Estimates, from a fitted model

Cd<sub>0.06</sub>Zn<sub>0.94</sub>Te has a room-temperature ML-estimated band gap of 2.06 eV.
Cs<sub>4</sub>HgSeS<sub>3</sub>HO<sub>0.5</sub> has a room-temperature ML-estimated band gap of 2.34 eV.
Rb<sub>2</sub>CdBr<sub>2</sub>Cl<sub>2</sub> has a room-temperature ML-estimated band gap of 3.89 eV.
TeO1.2S0.8 has a room-temperature ML-estimated band gap of 2.38 eV.
Nd0.95Eu0.05GaO3 has a room-temperature ML-estimated band gap of 4.65 eV.
LaBi0.85Nb0.15SSeO has a room-temperature ML-estimated band gap of 0.92 eV.
Na<sub>3.84</sub>Li<sub>0.16</sub>Al<sub>4</sub>Si<sub>19</sub> has a room-temperature ML-estimated band gap of 1.14 eV.
CsF<sub>3</sub>ISb has a room-temperature ML-estimated band gap of 3.90 eV.
BaCe<sub>2</sub>Ag<sub>2</sub>GeS<sub>7</sub> has a room-temperature ML-estimated band gap of 3.54 eV.
Mn<sub>2</sub>Te<sub>0.7</sub>MoS<sub>0.3</sub>O<sub>7</sub> has a room-temperature ML-estimated band gap of 2.60 eV.
Cd<sub>9</sub>Hf<sub>3</sub>Sn<sub>2</sub>Se<sub>19</sub> has a room-temperature ML-estimated band gap of 1.87 eV.
RbAlI<sub>4</sub>O<sub>12</sub> has a room-temperature ML-estimated band gap of 3.41 eV.